Estimates for ideal, clean interfaces

When Be(0001)/Ni3C(01-12) is calculated with ML-estimated r2SCAN+rVV10, the work of separation is 4.16 J/m².